# Values estimated by a neural network

Bi₄CaS₂Se₈Y₂ [No. 2] by ML-r2SCAN and r2SCAN+rVV10 -> clamped-ion dielectric permittivity ε(∞) 10.3
Mg₂Se₃TeZn₂ [No. 5] by ML-HSEsol -> clamped-ion dielectric permittivity ε(∞) 5.37
Cd₂FFeO₃ [No. 129] by ML-r2SCAN+U and HSE06 -> clamped-ion dielectric permittivity ε(∞) 4.19
MgO₉P₂Sr₂W [No. 31] by ML-DFT (r2SCAN) -> clamped-ion dielectric permittivity ε(∞) 3.26
PrAs2P3O14 [Fdd2] by ML-DFT (r2SCAN) -> electronic contribution to the dielectric constant from r2SCAN 2.74
rubidium metatitanate [No. 36] by ML-DFT (r2SCAN) -> electronic contribution to the dielectric constant from r2SCAN 2.95
NiO₆SnTa [No. 19] by ML-HSE06, on the structure from r2SCAN+U -> ion-clamped dielectric constant from the HSE06 hybrid functional 5.77
Ba₂CrNpO₆ [No. 225] by ML-HSE06, on the structure from r2SCAN+U -> clamped-ion dielectric permittivity ε(∞) 4.77
strontium lanthanum gallate [No. 107] by ML-hybrid DFT (HSE06) -> clamped-ion dielectric permittivity ε(∞) 3.97
barium peroxide [No. 15] by ML-hybrid DFT (HSE06) -> clamped-ion dielectric permittivity ε(∞) 3.16
F₈La₂Ni [No. 2] by ML-hybrid DFT (HSE06) -> clamped-ion dielectric permittivity ε(∞) 2.53
Ra4Ta2S6O3 [P-1] by ML-r2SCANh -> clamped-ion dielectric permittivity ε(∞) 4.25
Co₃MgS₄ [No. 215] by ML-hybrid DFT (HSE06) -> clamped-ion dielectric permittivity ε(∞) 5.52
BaO₁₈V₁₃ [No. 2] by ML-r2SCAN+U and HSE06 -> clamped-ion dielectric permittivity ε(∞) 7.21
tricalcium uranate [No. 14] by ML-DFT (r2SCAN) -> clamped-ion dielectric permittivity ε(∞) 3.89
S₄Se₂Si₃ [No. 72] by ML-DFT (r2SCAN) -> electronic contribution to the dielectric constant from r2SCAN 4.29